# Machine-learning estimates (not simulated directly)

La4RuSb5 (P-4m2); ML-r²SCAN+rVV10; estimated band gap: 0.00 eV
NaTe4YZn2 (P-3m1), (01-12) facet; ML-r²SCAN+rVV10; surface energy per unit area: 0.44 J/m^2
Cd3OSe2 (Imm2), (011) facet; ML-r²SCAN; ionisation energy: 6.06 eV
Cd2CuO8P2 (P-1), temperature: 300 K; ML-r²SCAN; κL (isotopically pure): 4.1 W m-1 K-1
junction between InP and Al0.75Ga0.25As0.1875Sb0.8125, coherently strained to (001)-oriented InP; ML-HSE06+SOC (remark: this method failed a lab check); valence band step from Al0.75Ga0.25As0.1875Sb0.8125 to InP: -0.86 eV
ordered Al0.5Ga0.5VO4 (I41/a); ML-r²SCAN; hole eff. mass: 3.4 m_e
ordered Mg0.75Hg0.25S (P-43m), P atom occupying a S lattice site (P(S)), in the growth limit that most favours this defect; ML-r²SCAN with HSE06 band edges (remark: further charges may be stable); formation energy with the Fermi level at midgap: 2.72 eV
BiCu5SbTe5 (I4/mcm); ML-r²SCAN+rVV10; plasma frequency ωp: 3.54 eV
As15Cu2Fe6Sn4 (I4/mmm), (001) facet; ML-r²SCAN; surface energy per unit area: 0.60 J/m^2
Hf2Sc2Si3Ta (Cmcm), (010) facet; an ML model of the study of adsorption in HSE06 (starting from r²SCAN's structures); hydrogen adsorption energy calculated with the HSE06 hybrid functional: -0.73 eV
Ca2O6TiV (P21/m), Ti vacancy (Vac(Ti)) diffusion, ion charge: 2, path: the easiest; ML-HSE06 on a learned potential's paths; migration barrier: 2.70 eV
Al5MgNi (P-3); ML-r²SCAN; estimated band gap: 0.00 eV
junction between PbSnO3 and BaSn0.25Hf0.75O3, coherently strained to (001)-oriented K0.5Ag0.5NbO3; an ML model of a dielectric-dependent hybrid+SOC (remark: this method failed a lab check); valence band step from BaHf0.75Sn0.25O3 to PbSnO3: 0.86 eV
Cu(110)/monolayer SnS2; ML-r²SCAN+rVV10; unrelaxed interfacial cleavage energy: 4.36 J/m^2
B19Hf6Mn3Ta9 (Pnnm); ML-r²SCAN; compression modulus: 254 GPa
4H-SiC(0001)–Ti4P3 interface; ML-r²SCAN; interfacial energy γ: 2.06 J/m^2
Ta(110) on BaO-ended BaTiO3(001) (cubic perovskite structure); ML-r²SCAN+rVV10 (remark: this method failed a lab check); ideal work of separation: 1.21 J/m^2
FeV2O6 (P42/mnm), (001) surface, from the bulk band edges; ML-r²SCAN+U; ionisation energy: 5.90 eV
Si87C13 glass (at.%, mass density 2.608 g cm⁻³); ML-r²SCAN+rVV10 (remark: a learned potential made the glass); modulus of elasticity: 146 GPa
Fe3Pd12Cu (P4/mmm); ML-r²SCAN; plasma frequency ωp: 5.28 eV
Ag2S3Si (Cmc21), Si-on-S antisite (Si(S)), in the growth limit that most favours this defect; ML-r²SCAN with HSE06 band edges (remark: further charges may be stable); formation energy with the Fermi level at midgap: 2.28 eV
H5K2Na3O10P2 (I-42d); ML-HSEsol; estimated band gap: 6.73 eV
AcRbSe4Si (P21/m), (100) facet, from the bulk band edges; ML-HSE; ionisation energy: 4.81 eV
SiTmZn2 (Pnma), (100) facet; ML-r²SCAN; surface energy per unit area: 1.37 J/m^2